crystal, symmetry, functional, result
Au in Ti at 600 K, -, ML-DFT-r2SCAN, grain boundary segregation free energy -0.34 eV
In2Ca7O10, "P-1, no. 2", ML-DFT-r2SCAN, high-frequency dielectric constant 3.70